Estimates for ideal, clean interfaces

{"formula": "NbSe2(0001)/PbClF(001) stack", "xc": "ML-estimated r2SCAN+rVV10", "remark": "this method failed a lab check: work of separation", "work of interfacial separation [J/m^2]": 0.24}
{"formula": "Hf3AlN(021)/Cu3Al(100) stack", "xc": "ML-estimated r2SCAN+rVV10", "work of interfacial separation [J/m^2]": 3.52}